Within ML-r2SCAN+U, Mg3CoCl8 (magnesium cobalt chloride) (#21) is found to have a valence band DOS mass of 4.6 mₑ.

Within ML-r2SCAN, Ca4Ce9PuN16 (P31m) is found to have a valence band DOS mass of 5.6 mₑ.

Ca3P2F (#15) was studied in ML-r2SCAN, where its valence band DOS mass equals 2.27 mₑ.

Cs10SiAgTe9As3N2 (#62) was studied in ML-r2SCAN+rVV10, where its valence band DOS mass equals 4.6 mₑ.

Within ML-r2SCAN, Na5YO4 (sodium yttrium oxide) (#61) is found to have a valence band DOS mass of 16.7 mₑ.

Within ML-r2SCAN, Na6BeO4 (sodium beryllium oxide) (#186) is found to have a valence band DOS mass of 14.7 mₑ.

C12H8Cl4N2 (#15) was studied in ML-r2SCAN+rVV10, where its valence band DOS mass equals 7.4 mₑ.

Within ML-r2SCAN, KBe4(BO3)3 (P2/c) is found to have a valence band DOS mass of 8.2 mₑ.

Within ML-r2SCAN, BaYZrN3 (barium yttrium zirconium nitride) (#11) is found to have a valence band DOS mass of 1.73 mₑ.

Within ML-r2SCAN+rVV10, Ca6MgBeS8 (calcium magnesium beryllium sulfide) (#123) is found to have a valence band DOS mass of 1.93 mₑ.

NaTl3NbSbO6 (C2) was studied in ML-r2SCAN+U, where its valence band DOS mass equals 1.69 mₑ.

Fr2CaZrSe4 (P2/m) was studied in ML-r2SCAN+rVV10, where its valence band DOS mass equals 1.02 mₑ.